Surrogate-model predictions.

Crystal; Space group; Functional; Electrical resistivity times electron mean free path (ρ·λ) for transport along the best axis [×10⁻¹⁶ Ω m²]
Mg-Ti-Cu compound MgTi2Cu9; P4/mmm; ML-DFT-r2SCAN; 11.6
MgSc5Ga3Sn2Rh; Pmm2; ML-DFT-r2SCAN; 21.6
ordered BaGe0.75Si0.25; Pmm2; ML-DFT-r2SCAN; 43.8
YZrSe2 (yttrium zirconium selenide); Pmc21; ML-DFT-r2SCAN; 24.7
V-Mn-Al compound V5Mn6Al; Immm; ML-DFT-r2SCAN; 14.8
Zr-Mo-Sn compound Zr8MoSn2; Immm; ML-DFT-r2SCAN; 17.7
LaY2Pd; Pnma; ML-DFT-r2SCAN; 34.0
La-In compound La5In11; Immm; ML-DFT-r2SCAN; 22.6